Estimated by a model fitted to DFT

Task: estimate the estimated r²SCAN+rVV10 result for a Pm-3m HoRh(110)/Fd-3m MgCu2(100) stack.
Answer: work of interfacial separation 2.6 J m-2